formula  symmetry  functional  remark  result
Lu<sub>3</sub>PdF<sub>5</sub>  P-62m, hexagonal  ML-r2SCAN  -  bulk modulus K 91 GPa
HfSi2(010) (Cmcm)/K2PtCl4(100) (P4/mmm) Schottky contact  -  ML-r2SCAN+rVV10 with HSE06 band edges  this method failed a lab check  electron Schottky barrier 0.72 eV
YIr on Si (100)  -  ML-r2SCAN with HSE06 band edges  this method failed a lab check  electron Schottky barrier 0.22 eV
glassy 91.9TiO<sub>2</sub>-8.1La<sub>2</sub>O<sub>3</sub> (mol%)  -  ML-r2SCAN  a learned potential made the glass  energy of formation (E<sub>form</sub>) -2.84 eV per atom
YCuSeS(101) surface  Pnma, orthorhombic  an ML model of the study of adsorption in HSE06+D4 (starting from r2SCAN's structures)  -  adsorption energy of hydrogen from HSE06 with the D4 dispersion correction 0.56 eV
In<sub>0.125</sub>Al<sub>0.8125</sub>Ga<sub>0.0625</sub>N/Al<sub>0.8125</sub>In<sub>0.1875</sub>N interface, strained to AlN (0001)  -  ML-HSE06 with spin–orbit coupling  this method failed a lab check  band offset CBM(In<sub>0.1875</sub>Al<sub>0.8125</sub>N) − CBM(In<sub>0.125</sub>Al<sub>0.8125</sub>Ga<sub>0.0625</sub>N) -0.29 eV
Ti3TlC2  P63/mmc  ML-r2SCAN  without LO-TO splitting  maximum zone-center phonon frequency (no LO-TO splitting) 655 cm⁻¹
NaTl<sub>2</sub>PS<sub>4</sub>  Pmn2<sub>1</sub>, orthorhombic  ML-r2SCAN  -  high-frequency dielectric constant ε<sub>∞</sub> (r2SCAN) 5.87
Mo<sub>5</sub>N<sub>6</sub>(0001) surface  P6<sub>3</sub>22, hexagonal  ML-r2SCAN  -  workfunction 5.27 eV
PdGe on InAlAs2(110)  -  ML-r2SCAN with HSE06 band edges  this method failed a lab check  electron Schottky barrier 0.63 eV
LaPaO<sub>4</sub>  I4<sub>1</sub>/amd, tetragonal  ML-r2SCAN  -  effective mass of holes 1.52 m_e
MgHfSn(001) surface  P4/nmm, tetragonal  ML-PBEsol  -  workfunction 3.68 eV